Neural-network predictions for possibly hypothetical materials (not calculations).

With ML-DFT (r2SCAN), we obtain for ordered Cd0.5Mg0.5S (#122) a maximum longitudinal piezoelectric strain coefficient of 6.0 pC/N.
With ML-DFT (r2SCAN), we obtain for rubidium tetrafluoroaluminate (#189) a maximum longitudinal piezoelectric strain coefficient of 0.4 pC/N.